Estimates from a network trained on simulations for materials that may not exist (not first-principles results).

* C<sub>9</sub>H<sub>11</sub>Br<sub>3</sub>As<sub>2</sub>O<sub>3</sub> (space group P-1, no. 2): ML-r2SCAN+rVV10 ΔE<sub>f</sub> -0.29 eV per atom